Learned estimates of DFT results for known or invented materials

crystal, space group, case, functional, remark, result
TbLuFePt2, P21/m, -, ML-r2SCAN meta-GGA, -, formation energy -0.96 eV/atom
Cs4Th2(Ge2Se6)3, P-1, F on the Se site, ML-HSE06 hybrid DFT, further charges may be stable, transition level above valence band (0/-1) 1.33 eV
MgIn2GeN4, Pc, (102) slab, ML-r2SCAN meta-GGA, -, ionization energy 4.92 eV
Rb4Ni6SnB2O20, P21/m, -, ML-r²SCAN0, without LO-TO splitting, highest zone-center phonon frequency 1237 cm-1
lepidocrocite-type VO(OH), Cmc21, -, ML-r2SCAN meta-GGA, -, static dielectric constant 11.1
TiNb5Co6, Immm, -, ML-r2SCAN meta-GGA, -, formation energy -0.16 eV/atom
GeNiGa3, Cmcm, (001) slab, "ML-BEEF-vdW, on RPBE's structures", -, adsorption energy of S by BEEF-vdW -0.76 eV
GeSi2Te4S2, I-42d, -, ML-r2SCAN meta-GGA, -, mean electron effective mass 0.60 m_e
BeFe3PtW, P-6m2, -, "ML-r²SCAN, quasi-harmonic to first order", -, mean linear thermal expansion at 300 K by r2SCAN 9.0 10⁻⁶/K
AcGaF7, P21, -, ML-r2SCAN meta-GGA, -, formation energy -3.30 eV/atom
MoCoGe, Pnma, (112) slab, an ML model of the study of adsorption in HSE06+D4 (starting from r²SCAN's structures), -, adsorption energy of F by HSE06+D4 -1.23 eV
Ti(0001) on top of InBO3(10-11), -, -, ML-r²SCAN+rVV10 with HSE06 band edges, this method failed a lab check, electron barrier 0.50 eV
amorphous Si84Hf16 oxide, -, -, ML-r²SCAN with HSE06's shift, a learned potential made the glass; this method failed a lab check, estimated Tauc gap 6.51 eV
Sr3PdIn3Ge2, P-62m, -, ML-r2SCAN meta-GGA, -, estimated band gap 0.00 eV
Li24TiMn3O18, P21/c, -, ML-r²SCAN+U, without LO-TO splitting, highest zone-center phonon frequency 751 cm-1
CaAg2SiSe4, I222, "Sr on the Ag site, in the growth that favours it most", ML-r²SCAN+rVV10 with HSE06 band edges, further charges may be stable, formation energy with Fermi level in mid gap 1.39 eV